compound & space group & functional & bulk modulus [GPa] \\
\hline
CoFe2GaO6 & Pnma, no. 62 & ML-r2SCAN+U & 207 \\
RhTc4Si5 & P4/mmm, no. 123 & ML-DFT-r2SCAN & 261 \\